Estimates, from a fitted model

# ML-estimated band gap E_g [eV]
NaCa2Nb3O10 is 3.7
Zr0.07Ti0.93Se3 is 0.56
K0.95Rb0.05I is 6.0
NaSi3P3 is 2.2
Se0.8S0.2 is 2.0
KYbZnO3 is 3.7
Na3AlN2 is 2.1
Zn0.6Mg0.4H2 is 4.5
AgAlGeTe4 is 1.0
CrBi1.95Y0.05I2O11 is 2.5
Hg4.9Zn0.1GaInTe8 is 0.61
Ag15As4O16F3 is 2.2
Cd0.8Mg0.2Te is 1.8
YTeF is 1.9
Cs2Be0.95Zn0.05I4 is 4.9
RbAg2AsO4 (I-42m) is 2.5
Sn0.07Mn0.93S is 2.5
Rb4CuSb2Cl12 is 1.3
Sr2Ti2ZnO7 is 3.6
SrY2Se4 is 2.4
MnVSe2O8 is 2.2
K2Al2SiS6 is 4.0
CsPS6 is 2.9
Eu3Cu2Ge2Se8 is 1.9
TiNb0.86Sb0.14O4 is 2.5
Pb0.8Ge0.46Se0.54Te0.2 (Fm-3m) is 0.50
Rb0.03TiTl0.97S2 is 1.0
In2HgS3.85O0.15 is 1.8
K0.6Cs0.4Cu2BiS3 is 1.3
KHg4In5Se12 is 1.5
K3Cu2O4 is 1.1
Ca0.9Sn0.1O is 5.1